{"formula": "C7H13FeN12", "sg": "P-1, #2", "xc": "ML-r2SCAN+rVV10", "predicted E_gap [eV]": 1.04}